# Output of a DFT surrogate for possibly hypothetical materials

Compound, Symmetry, System, Theory, Surface formation energy [J/m²]
(311) Ra2ScReO6 surface, Fm-3m, -, ML-r2SCAN, 1.2
Fe2Ge, Cmcm, (010) surface, ML-PBEsol, 1.7
(101) Hf2Ta3Al3Rh3 surface, Pnma, -, ML-r2SCAN, 2.3
(001) Sr4Hf3ZrO12 surface, P-1, -, ML-r2SCAN, 1.3
ZnGeN2, P21/c, (100) surface, ML-r2SCAN, 0.9
InGaGeTe, Pmma, (110) surface, ML-r2SCAN+rVV10, 0.6
(010) Rh3Te2 surface, Ibam, -, ML-PBEsol, 0.8
(110) La2Mo2Ge3 surface, I2_13, -, ML-r2SCAN, 1.2
Bi5Ga2O12, C2/m, (10-1) surface, ML-r2SCAN+rVV10, 0.6
(11-1) K3As4OBr2I4F7 surface, P1, -, ML-r2SCAN, 0.1
(001) ThW2Ge2C surface, Pm, -, ML-r2SCAN+rVV10, 1.8
(01-18) Li7In7Sn5Ge4 surface, R-3m, -, ML-r2SCAN+rVV10, 0.7